{"formula": "NiPS3 bilayer", "xc": "ML-r²SCAN+rVV10", "remark": "this method failed a lab check", "reversible work of separation per unit interface area [J m-2]": 0.276}
{"formula": "CuAu(101) coating on rock salt-type HfC(110)", "xc": "ML-r²SCAN+rVV10", "remark": "this method failed a lab check", "interfacial cleavage energy [J m-2]": 3.28}
{"formula": "In0.1875Ga0.8125N/In0.3125Al0.4375Ga0.25N on In0.375Ga0.625N(0001)", "xc": "ML-HSE06+SOC", "remark": "this method failed a lab check", "barrier height for electrons going from In0.1875Ga0.8125N to In0.3125Al0.4375Ga0.25N [eV]": 0.18}
{"formula": "La4N3Ni", "sg": "Pmm2, orthorhombic", "xc": "ML-r2SCAN", "incompressibility [GPa]": 96}